Al0.25Ga0.75As0.0625Sb0.9375/InxGa1−xAs (x = 0.8125), coherently strained to (001)-oriented GaSb
functional: ML-HSE06 + SOC
remark: this method failed a lab check
valence band offset ΔEv (positive if lower in the second layer): 0.38 eV

PtNiGa7Mn7 (space group R3m, #160)
functional: ML-r2SCAN
intrinsic resistivity at 300 K: 49 uOhm cm

ZrLa4S3O5 (space group Fd-3m, #227)
functional: ML-r2SCAN
compression modulus: 103 GPa

Ga4ZrMg3Ge2N10 (space group P-1, #2)
functional: ML-r2SCAN
E_form: -0.76 eV/atom

NbGa3Cu3Si2O14 (space group P321, #150)
functional: ML-GW (G₀W₀@r2SCAN)
estimated band gap: 3.46 eV

amorphous Ge6Se63Te31
functional: ML-r2SCAN with HSE06's shift
remark: a learned potential made the glass; this method failed a lab check
estimated Tauc gap: 0.94 eV

β-(InxGa1−x)2O3 (x = 0.125)/β-(AlxGa1−x)2O3 (x = 0.375), coherently strained to (−201)-oriented β-Al0.5Ga1.5O3
functional: an ML model of a dielectric-dependent hybrid + SOC
remark: this method failed a lab check
valence band offset ΔEv (positive if lower in the second layer): 0.29 eV

SnCa3Sr3S8 (space group R-3m, #166), at 300 K
functional: ML-r2SCAN
lattice thermal conductivity without isotope scattering: 4.0 W m-1 K-1

YInTeO6 (space group P-31c)
functional: ML-r2SCAN
estimated band gap: 3.51 eV

ScYF6 (space group C2/m, #12)
functional: ML-r2SCAN
CBM effective mass: 3.6 m0

SnTi17Eu7Ca7N29 (space group Pmm2, #25)
functional: ML-r2SCAN
intrinsic resistivity at 300 K: 74 uOhm cm

V(110)–LaPO4(010) (monazite structure) interface
functional: ML-r2SCAN+rVV10 with HSE06 band edges
electron injection barrier: 2.82 eV